Formula & Symmetry & Functional & Result \\
\hline
orthorhombic Cu$_{3}$Ca$_{2}$TaO$_{6}$ & Fddd & ML-r2SCAN meta-GGA & m$_{h}$ 4.5 m0 \\
orthorhombic RbThF$_{5}$ & Pbcm & ML-r2SCAN meta-GGA & m$_{h}$ 9.6 m0 \\
InSiAgHgTe5 & P63/m & ML-r2SCAN+rVV10 & m$_{h}$ 0.72 m0 \\
monoclinic C$_{6}$H$_{4}$Cl$_{2}$CuP$_{2}$S & P2$_{1}$/m & ML-r2SCAN+rVV10 & m$_{h}$ 8.0 m0 \\
monoclinic KNa$_{3}$Ga$_{4}$Te$_{8}$ & P2 & ML-r2SCAN+rVV10 & m$_{h}$ 0.77 m0 \\
monoclinic TaMn$_{2}$NO$_{7}$ & C2/m & ML-r2SCAN meta-GGA & m$_{h}$ 3.8 m0 \\
monoclinic Ti(NO$_{3}$)$_{4}$ & P2$_{1}$/c & ML-r2SCAN+rVV10 & m$_{h}$ 17.3 m0 \\
C30H22N2S6 & P-1 & ML-r2SCAN+rVV10 & m$_{h}$ 6.0 m0 \\
rhombohedral Cu$_{2}$Mg$_{3}$S$_{4}$ & R$\bar{3}$m & ML-r2SCAN meta-GGA & m$_{h}$ 1.21 m0 \\
rhombohedral Pb$_{6}$UO$_{12}$ & R3 & ML-r2SCAN meta-GGA & m$_{h}$ 3.9 m0 \\
LiAlVF6 & P-31c & ML-r2SCAN+U & m$_{h}$ 42 m0 \\
orthorhombic AgCd$_{2}$AlS$_{4}$ & Cmmm & ML-r2SCAN+rVV10 & m$_{h}$ 0.67 m0 \\
trigonal Ra$_{3}$HfZrTiO$_{9}$ & P$\bar{3}$m1 & ML-r2SCAN meta-GGA & m$_{h}$ 2.37 m0 \\
trigonal Ag$_{2}$BiBS$_{4}$ & P$\bar{3}$1c & ML-r2SCAN, averaged at 300 K, over all directions & mean hole effective mass m$_{h}$* 0.73 m0 \\
Ba2ScTlO5 & Imma & ML-r2SCAN meta-GGA & m$_{h}$ 0.98 m0 \\
H6C3BrN5 & P-1 & ML-r2SCAN+rVV10 & m$_{h}$ 6.5 m0 \\
Sm9AlBi2O21 & P63/m, #176 & ML-r2SCAN meta-GGA & m$_{h}$ 5.4 m0 \\
monoclinic Ag$_{3}$YBi$_{2}$S$_{6}$ & C2/m & ML-r2SCAN+rVV10 & m$_{h}$ 0.41 m0 \\
trigonal Rb$_{6}$CaMg$_{2}$Re$_{3}$F$_{33}$ & P$\bar{3}$m1 & ML-r2SCAN meta-GGA & m$_{h}$ 36 m0 \\
trigonal Sr$_{3}$Sn$_{2}$TeCl$_{14}$ & P$\bar{3}$1c & ML-r2SCAN+rVV10 & m$_{h}$ 10.8 m0 \\
tetragonal Li$_{2}$UHfN$_{4}$ & I$\bar{4}$m2 & ML-r2SCAN meta-GGA & m$_{h}$ 0.85 m0 \\
rhombohedral Cs$_{4}$La$_{3}$YSe$_{8}$ & R$\bar{3}$m & ML-HSE06 with spin-orbit coupling where it matters, averaged at 300 K, over all directions & average hole effective mass (HSE06) 0.92 m0 \\
hexagonal LaYH$_{2}$Br$_{2}$Cl$_{2}$ & P$\bar{6}$c2 & ML-r2SCAN+rVV10 & m$_{h}$ 2.36 m0 \\
monoclinic Bi$_{3}$HfTaO$_{9}$ & P2$_{1}$ & ML-r2SCAN meta-GGA & m$_{h}$ 4.1 m0 \\
rhombohedral SrLa$_{2}$SnO$_{6}$ & R3 & ML-r2SCAN meta-GGA & m$_{h}$ 4.2 m0 \\
rhombohedral ZrSnNb$_{2}$(PO$_{4}$)$_{6}$ & R3 & ML-r2SCAN meta-GGA & m$_{h}$ 12.8 m0 \\
triclinic C$_{17}$H$_{15}$P$_{7}$O & P$\bar{1}$ & ML-r2SCAN+rVV10 & m$_{h}$ 8.2 m0 \\
trigonal LaTc$_{2}$O$_{8}$I & P$\bar{3}$m1 & ML-r2SCAN meta-GGA & m$_{h}$ 6.5 m0 \\
BiGaS3 & Ama2 & ML-r2SCAN+rVV10 & m$_{h}$ 1.24 m0 \\
Si2CO2 & Cmc21 & ML-r2SCAN+rVV10 & m$_{h}$ 2.19 m0 \\
cubic Fr$_{6}$NiBr$_{8}$ & Fm$\bar{3}$m & ML-r2SCAN+rVV10 & m$_{h}$ 9.4 m0 \\
triclinic C$_{7}$H$_{5}$BrClFO$_{2}$ & P1 & ML-r2SCAN+rVV10 & m$_{h}$ 7.0 m0 \\